A fitted model's guesses for known or invented materials (not simulated directly).

stack with a mixed oxide of gallium (75%) and thallium (25%) between amorphous SiO₂ and amorphous HfO₂
functional: ML-r2SCAN
remark: a learned potential made the glass; this method failed a lab check; the HfO2 is largely crystalline
Vth shift: -0.350 V

amorphous Ti81Si19 oxynitride with 50% N
functional: ML-r²SCAN+rVV10
remark: a learned potential made the glass
density (d): 3.92 g/cm3

iron-titanium-boron metallic glass (88 at.% Fe, 4 at.% Ti and 8 at.% B)
functional: ML-r2SCAN
remark: a learned potential made the glass
density (d): 7.40 g/cm3

PdS₂ monolayer in contact with TiSe₂
functional: ML-r²SCAN+rVV10
ideal work of separation (unrelaxed): 0.28 J m-2

ThRhSn (P-62m)
functional: ML-r2SCAN
ΔHf: -0.96 eV atom⁻¹

As₇Ga₄In₄Sb (P6₃), interstitial Sb (Sbᵢ)
functional: ML-r²SCAN+rVV10 with HSE06 band edges
remark: further charges may be stable
(+/0) defect level above the top of the valence band: 0.46 eV

O₁₂Y₄Zr₃ (P1̄), zirconium–yttrium anti-site defect pair, charge: 0
functional: ML-r2SCAN
close anti-site pair energy: 0.22 eV

AgNbO3/PbSnO3 on PbSnO3(001)
functional: an ML model of a dielectric-dependent hybrid + SOC
remark: this method failed a lab check
Ev(AgNbO₃) - Ev(PbSnO₃): 0.23 eV